Within ML-r2SCAN+rVV10, Cu(111) on Zr-ended CaZrO3(010) (orthorhombic perovskite structure) (remark: this method failed a lab check) is found to have a W_sep of 1.18 J/m². Within ML-r2SCAN+rVV10, a film of Fm-3m AgBr (111) on Fd-3m Si (111) (remark: this method failed a lab check) is found to have a W_sep of 1.61 J/m². Within ML-HSE06, a (-111)-oriented yttrium(III) nitride surface (P1) (from the bulk band edges) is found to have a valence band maximum below the vacuum level of 3.41 eV. Within an ML model of the study of adsorption in HSE06+D4 (starting from r2SCAN's structures), a (001)-oriented Y8Tl9S7 surface (Pm) is found to have an adsorption energy ΔE_H calculated with HSE06+D4 of 0.09 eV. the a-HfO2–crystalline Ga interface was studied in ML-r2SCAN (remark: a learned potential made the glass; this method failed a lab check), where its effective metal work function equals 3.96 eV. a film of Fm-3m NiSi2 (111) on Fm-3m CaF2 (110) was studied in ML-r2SCAN+rVV10 (remark: this method failed a lab check), where its W_sep equals 0.60 J/m². Within ML-r2SCAN+rVV10 on a learned potential's paths, interstitial Ca (Ca(i)) diffusion in calcium monosulfide (Fm-3m) (ion charge: 2, path: the easiest) is found to have a migration barrier E_m of 0.98 eV. Within ML-r2SCAN, the YZn3/Ge (111) interface is found to have an interface energy E_int of 0.19 J/m². Within ML-r2SCAN+U+rVV10, NaTlPuCl6 (P-31c) (remark: without LO-TO splitting) is found to have a highest optical phonon frequency at Γ of 294 1/cm. Within an ML model of a dielectric-dependent hybrid+SOC, PbTiO3/Sr0.5Pb0.5Hf0.5Ti0.5O3, coherently strained to (001)-oriented KNbO3 (remark: this method failed a lab check) is found to have a conduction band lineup (Sr0.5Pb0.5Hf0.5Ti0.5O3 measured from PbTiO3) of 0.91 eV. Within ML-HSE06, a Cr(Al) center in ordered In0.125Al0.875As (F-43m) (remark: further charges may be stable) is found to have a charge-state transition level (0/-1) referenced to the VBM of 1.01 eV. Within ML-GW (G0W0@r2SCAN), CuIn5Se8 (C2) is found to have an estimated energy gap of 0.80 eV. ordered Cd0.2Zn0.8O2 (P-1) was studied in ML-HSE06, where its estimated energy gap equals 3.80 eV. Within ML-r2SCAN, dilithium manganese silicate (P3_121) (at 300 K) is found to have an isotopically pure lattice thermal conductivity of 5.5 W/mK. β-Al2O3/β-Al0.75In0.5Ga0.75O3 on β-Al0.5Ga1.5O3(010) was studied in an ML model of a dielectric-dependent hybrid+SOC (remark: this method failed a lab check), where its conduction band lineup (β-Al0.75In0.5Ga0.75O3 measured from β-Al2O3) equals -2.17 eV. Cs2ZrBr4F2 (P-1) was studied in ML-r2SCAN+rVV10, where its electron effective mass m* equals 4.7 m0. amorphous Ti57As43 oxide was studied in ML-r2SCAN (remark: a learned potential made the glass), where its energy of formation per atom equals -2.44 eV atom⁻¹. Zr on La's site in La2YAlO6 (P21/c) was studied in ML-HSE06 (remark: further charges may be stable), where its charge-state transition level (0/-1) referenced to the VBM equals 5.46 eV. I-42d AgAlS2 (110) covered by Cmcm CaPtO3 (011) was studied in ML-r2SCAN+rVV10 with HSE06 band edges, where its valence band lineup (CaPtO3 measured from AgAlS2) equals -0.28 eV. Ho2OsAl2 (C2/m) was studied in ML-r2SCAN, where its room-temperature resistivity equals 69 micro-ohm cm. amorphous Ga67B33 oxynitride with 16% N was studied in ML-r2SCAN with HSE06's shift (remark: a learned potential made the glass; this method failed a lab check), where its estimated E_Tauc equals 3.96 eV. Within ML-r2SCAN, a (100)-oriented Ho3ReO surface (C2/m) is found to have an E_vac − E_F of 2.95 eV. NdFe4Ge2 (P4_2/mnm) was studied in ML-r2SCAN, quasi-harmonic to first order, where its mean linear thermal expansion coefficient at 300 K from r2SCAN equals 12.5 ppm/K. Within ML-r2SCAN, a neutral Va(P) center in Ir3P (I-4) (P-rich) is found to have a formation energy of 2.96 eV. KSeF6 (R-3m) was studied in ML-r2SCAN, where its electron effective mass m* equals 5.6 m0. Within ML-r2SCAN with HSE06 band edges, a H(i) center in magnesium dititanate (Cmcm) (remark: further charges may be stable) is found to have a charge-state transition level (+1/0) referenced to the VBM of 3.93 eV. Within an ML model of a dielectric-dependent hybrid+SOC, KNbO3/K0.5Ag0.5NbO3, coherently strained to (001)-oriented BaTiO3 (remark: this method failed a lab check) is found to have a valence band lineup (KNbO3 measured from K0.5Ag0.5NbO3) of -0.28 eV. Within an ML model of a learned potential, amorphous Ge17Se50S33 is found to have a mass per unit volume of 3.31 g/cm³. ZrGe on GaN(10-10) was studied in ML-r2SCAN, where its interface energy E_int equals 0.85 J/m². CaV4Se8 (F-43m) was studied in ML-r2SCAN, where its ε_∞ (r2SCAN) equals 11.4. amorphous Ga50Si27Zr23 oxide was studied in ML-r2SCAN with HSE06's shift (remark: a learned potential made the glass; this method failed a lab check), where its estimated E_Tauc equals 5.05 eV. The (210) surface of LuPdV (Pnma) was studied in ML-r2SCAN, where its E_vac − E_F equals 3.80 eV.